Surrogate-model predictions

[ML-predicted r²SCAN+rVV10] TaB2(10-11) covered by ScGe2(010): work of separation = 2.2 J/m²
[ML-predicted r²SCAN+rVV10] MgTe2(100) covered by K2PtS2(001): work of separation = 0.3 J/m²
[ML-predicted r²SCAN+rVV10] Sr3V2O8(0001) covered by ScRh3(110) (remark: this method failed a lab check: work of separation): work of separation = 1.3 J/m²
[ML-predicted r²SCAN+rVV10] Cu(100) covered by CaTi2O4(021): work of separation = 2.6 J/m²
[ML-predicted r²SCAN+rVV10] LaPd3(110) covered by SrSn(001): work of separation = 2.2 J/m²
[ML-predicted r²SCAN+rVV10] Au(111) on C(0001) (graphite structure) (remark: this method failed its lab check): work of separation = 0.5 J/m²
[ML-predicted r²SCAN+rVV10] Fm-3m NaCl(110) on R-3m KNdTe2(10-14): work of separation = 0.4 J/m²
[ML-predicted r²SCAN+rVV10] NdCd(111) covered by AlTi4N3(0001): work of separation = 2.8 J/m²
[ML-predicted r²SCAN+rVV10] RbTbS2(10-14) covered by trigonal GeO2(10-10): work of separation = 1.3 J/m²
[ML-predicted r²SCAN+rVV10] CuGaS2(103) covered by TiSi2(010) (Cmcm) (remark: this method failed a lab check: work of separation): work of separation = 1.9 J/m²
[ML-predicted r²SCAN+rVV10] cubic C(111) covered by TiC(100) (remark: this method failed a lab check: work of separation): work of separation = 4 J/m²
[ML-predicted r²SCAN+rVV10] bcc W(110) covered by Nb3Te(111): work of separation = 4.3 J/m²